BaCa₃La₆Mg₂Cu₄ [Pmmm] by ML-r2SCAN meta-GGA => real part of the dielectric function at 633 nm -9
ZnSi2 [P-3m1] by ML-r2SCAN meta-GGA => real part of the dielectric function at 633 nm 16
La₂ScPt₂ [P4/mbm] by ML-r2SCAN meta-GGA => real part of the dielectric function at 633 nm -5
Tb8Ge3Se4S [R-3m] by ML-r2SCAN meta-GGA => real part of the dielectric function at 633 nm 5